Read every value below as a machine-learned estimate of what the stated method would give, not as a calculation or measurement. Some random noise has been added.

The ML-HSE06 prediction for the association energy (energy released on pairing, with all species neutral) of the nearest-neighbour pair of S on the Ge sublattice and F at a site normally held by Ge in SiGe (F-43m) is 1.72 eV.
If you need the neutral complex binding energy for silicon containing an extra B atom between lattice sites and Te substituting for Si as nearest neighbours, ML-HSE06 gives 1.01 eV.
The sequential binding energy (energy with which the preformed neutral cluster holds one further neutral interstitial) for Si containing the Co_i defect attached to the vacancy-dopant cluster Be2V, according to ML-HSE06, is 2.19 eV.
Estimated total binding energy (energy released on assembling the neutral cluster from isolated neutral defects) for a vacancy decorated with two Be and two Bi on adjacent substitutional sites in silicon (ML-HSE06): 7.41 eV.
Property: binding energy of the added interstitial; system: a single Nb interstitial held at a vacancy whose nearest neighbours include one Te in silicon (remark: all defects neutral); ML-HSE06 value: 2.99 eV.
The short answer is that the ML-HSE06 neutral-state binding energy for the Al_i defect in the first coordination shell of Co on the Ge sublattice in SiGe is 2.43 eV.
The ML-HSE06 trap binding energy (last interstitial only, all species neutral, positive if trapped) for the complex formed when an extra Mn atom between lattice sites joins the InV cluster in germanium is 2.7 eV.
The pair binding energy (energy of the isolated neutral defects minus that of the neutral pair) obtained with ML-HSE06 for an interstitial Cl atom with substitutional Hf on the Ge site as its nearest neighbour in Ge (Fd-3m) is 1.2 eV.
As for the first-neighbour pair formed by the Ag_Ge substitutional defect and substitutional Fe in germanium, the neutral-pair binding energy with ML-HSE06 comes out at 0.2 eV.
The ML-HSE06 number for the neutral-state binding energy of the nearest-neighbour pair of a single Si vacancy and W occupying one Ge site in SiGe is 1.8 eV.
